Ga3 Hf3 In16 [P6_3/mmc, No. 194] / ML-r2SCAN / interband ε2 (1.5 eV): 46.6
Si3ReO8 [P2/m] / ML-r2SCAN / volume: 11.3 Å³ per atom
Fe1 La1 Pt1 Se1 [P4/nmm, No. 129] / ML-r2SCAN / mean interband ε2 from 800 to 2500 nm: 20.1
B1 Ga1 O4 Pd2 [I-4, No. 82] / ML-r2SCAN / cohesive energy: 4.96 eV/atom
Cu12 P4 S13 [I-43m, No. 217] / ML-r2SCAN / magnetisation: 0.020 T
La1 O11 Sb3 Ti1 [C2, No. 5] / ML-r2SCAN shifted to the HSE06 gap / direct absorption at 589 nm: 0.0 per μm
Ac1 Ga1 N2 [Pna2_1, No. 33] / ML-HSE06 / volume: 16.5 Å³ per atom
Ag4 Sn1 [I4/m, No. 87] / ML-r2SCAN / cohesive energy: 2.90 eV/atom
Ag1 Au1 S4 Sn1 [Imma, No. 74] / ML-r2SCAN+rVV10 shifted to the HSE06 gap / onset of direct absorption at 10 per μm: 1.69 eV
Cr1 Se6 Sn1 Sr2 [C2/m, No. 12] / ML-r2SCAN+U / Curie Weiss temperature: 24 K
In1 O3 V1 [R3c, No. 161] / ML-r2SCAN shifted to the HSE06 gap + spin-orbit coupling / onset of direct absorption at 1 per μm: 2.34 eV
Lu1 Zn2 [P6_3/mmc, No. 194] / ML-r2SCAN / resistivity times mean free path along worst axis: 18.5 ×10⁻¹⁶ Ω m²
Sr2GeO4 [P21/c], Sr vacancy, in the growth that favours it most / ML-r2SCAN with HSE06 band edges (remark: further charges may be stable) / formation energy with Fermi level at valence band top (charge +2): 2.57 eV
B4 Sc1 V1 [Amm2, No. 38] / ML-r2SCAN (remark: probably metallic, and in good metals electrons carry most of the heat) / minimum lattice thermal conductivity: 3.10 W/(m K)
Al1 Ba2 Ge2 [Cc, No. 9] / ML-r2SCAN / zero point energy: 23.1 meV/atom
O10 Pd1 Sr4 Ti2 [Cmce, No. 64] / ML-r2SCAN shifted to the HSE06 gap / estimated onset above band gap: 0.298 eV